{"formula": "CaAl7(111) surface", "sg": "Fm-3m, no. 225", "xc": "ML-DFT (r2SCAN)", "surface formation energy [J m-2]": 0.75}
{"formula": "HfCoAs2", "sg": "P4/nmm", "xc": "ML-hybrid DFT (HSE06)", "predicted Eg [eV]": 0.00}
{"formula": "Cs2NiPu3O12(01-12) surface", "sg": "R-3m, no. 166", "xc": "ML-DFT (r2SCAN)", "surface formation energy [J m-2]": 0.43}
{"formula": "BaLaYMg2In2", "sg": "P4/mmm", "xc": "ML-DFT (r2SCAN)", "shear modulus [GPa]": 23.9}
{"formula": "PdCr2O6(001) surface", "sg": "Pnnm, no. 58", "xc": "ML-DFT (r2SCAN)", "ionization energy [eV]": 6.74}
{"formula": "Au", "case": "Ag as a dilute alloying solute", "xc": "ML-DFT (r2SCAN)", "heat of solution with respect to the pure elemental solute [eV]": -0.20}
{"formula": "β-Al1.25In0.5Ga0.25O3/β-Al1.25In0.25Ga0.5O3, pseudomorphic on β-Ga2O3(010)", "xc": "an ML model of a dielectric-dependent hybrid + spin-orbit coupling", "remark": "this method failed a lab check", "ΔEc (second layer relative to the first layer) [eV]": 0.36}
{"formula": "In0.25Al0.75As/In0.125Al0.6875Ga0.1875As on InAs(001)", "xc": "ML-HSE06 + spin-orbit coupling", "remark": "this method failed a lab check", "ΔEv (first layer relative to the second layer) [eV]": -0.08}
{"formula": "Ge(110) with a WSi2 overlayer", "xc": "ML-r²SCAN with HSE06 band edges", "remark": "this method failed a lab check", "electron Schottky barrier [eV]": 0.57}
{"formula": "Ga2TiO5(010) surface", "sg": "Pnma, no. 62", "xc": "ML-DFT (r2SCAN)", "ionization energy [eV]": 7.61}
{"formula": "Ba5Sr2O5(O2)2", "sg": "P-1", "xc": "ML-DFT (r2SCAN)", "static dielectric constant κ": 27.8}
{"formula": "Ca8Sn2Ge", "sg": "Immm", "xc": "ML-DFT (r2SCAN)", "ΔHf [eV/atom]": -0.52}